# Surrogate-model predictions for known or invented materials (not calculations)

TiN(001) on Sr-ended SrHfO3(010) (orthorhombic perovskite structure) by ML-r2SCAN+rVV10 (remark: this method failed a lab check) -> reversible work per unit area to separate the interface into two free surfaces 0.95 J/m2
NbGePdPt [Pmmm, No. 47] by ML-r2SCAN -> estimated band gap E_g 0.00 eV
AlAgSeS [Cc, No. 9], neutral Al monovacancy (VAl), Al-rich limit by ML-r2SCAN+rVV10 -> formation energy E_f 5.49 eV
Al₄InLiTe₈ [C2, No. 5] by ML-HSE06 -> estimated band gap E_g 1.83 eV
Zn₂MgP₂(0001) [P3̄m1, No. 164], from the bulk band edges by ML-HSE06 -> ionisation energy 4.59 eV
Bi₂Ni₃Cu₁₄Te₂S₈ [Cmce, No. 64] by ML-r2SCAN -> shear modulus 27.0 GPa
MgFe2Mo2O8I2 [C2/m], (001) surface by ML-r2SCAN -> specific surface energy 0.10 J/m2
FePdSi2 [Pmc21], (210) surface by ML-r2SCAN -> E_vac − E_F 4.69 eV
WBaSiN₄ [P6₃, No. 173], W hopping between interstitial positions, ion charge: 2, path: the easiest by ML-HSE06 on a learned potential's paths -> migration barrier 1.47 eV
amorphous S14Hf8Te78 by ML-r2SCAN+rVV10 (remark: a learned potential made the glass) -> Young's modulus 20.6 GPa
rhombohedral erbium oxide fluoride(011̄2), from the bulk band edges by ML-r2SCAN (remark: 4f levels left out) -> ionisation energy 7.15 eV
Sn₂Cu₄Tm(410) [Pnma, No. 62] by ML-RPBE -> RPBE adsorption energy of C 2.85 eV